Estimates for ideal, clean interfaces

We ran ML-estimated r2SCAN+rVV10 on I4/mcm Ta2Si(112) on Pnma PdSi(101) and found that its separation work is 3.7 J m-2. We ran ML-estimated r2SCAN+rVV10 on LuPd(110) [Pm-3m] on DyCl3(010) [Cmcm] (remark: this method failed a lab check: work of separation) and found that its separation work is 1 J m-2. When Bi3Se4(0001) [R-3m] on RbDyS2(11-20) [R-3m] is calculated with ML-estimated r2SCAN+rVV10 (remark: this method failed a lab check: work of separation), the separation work is 0.4 J m-2. When TiTe2(0001) [P-3m1] on Fe3Al2Si4(010) [Cmcm] is calculated with ML-estimated r2SCAN+rVV10, the separation work is 0.9 J m-2. We ran ML-estimated r2SCAN+rVV10 on Er(10-10) [P63/mmc] on RbN3(112) [I4/mcm] (remark: this method failed a lab check: work of separation) and found that its separation work is 1.4 J m-2. We ran ML-estimated r2SCAN+rVV10 on YScO3(100) [Pnma] on Rb2Se(110) [Fm-3m] and found that its separation work is 0.9 J m-2. We ran ML-estimated r2SCAN+rVV10 on Pm-3n Mo3Si(110) on R-3m RbDyO2(10-14) (remark: this method failed a lab check: work of separation) and found that its separation work is 1.8 J m-2. We ran ML-estimated r2SCAN+rVV10 on ZrC(100) [Fm-3m] on NiSb(10-11) [P63/mmc] and found that its separation work is 2.3 J m-2. When Ta2Ni(211) [I4/mcm] on Al(100) [Fm-3m] is calculated with ML-estimated r2SCAN+rVV10, the separation work is 4.4 J m-2. When SiGe(110) [F-43m] on BiAlO3(11-20) [R3c] is calculated with ML-estimated r2SCAN+rVV10, the separation work is 2.3 J m-2. We ran ML-estimated r2SCAN+rVV10 on BiO2(100) [C2/c] on WSe2(0001) [P63/mmc] and found that its separation work is 0.3 J m-2. When PtCoO2(01-12) [R-3m] on Ti2N(110) [P42/mnm] is calculated with ML-estimated r2SCAN+rVV10, the separation work is 4.5 J m-2.